{"formula": "CeTe5Co2", "sg": "P42/ncm", "xc": "ML-r2SCAN", "D(EF) [per eV per atom]": 0.429}
{"formula": "trigonal Cu6ZnAl3", "sg": "P3m1, no. 156", "xc": "ML-r2SCAN", "D(EF) [per eV per atom]": 0.210}